Neural-network predictions:

Calculations on Li4FeMo7O24 [P4/mmm] with ML-DFT (r2SCAN) yield a shear modulus of elasticity of 32.9 GPa.
With ML-r2SCAN+rVV10, we obtain for Pt2Ga2Te5 [Pm, no. 6] a formation energy of -0.40 eV atom⁻¹.
With ML-DFT (r2SCAN), we obtain for LaAu3C3 [P3m1] a bulk elastic modulus of 109 GPa.
With ML-r2SCAN+rVV10 with HSE06 band edges, we obtain for Im-3m K(110) on Fm-3m NaCl(100) (remark: this method failed a lab check) an n-type barrier height of 0.82 eV.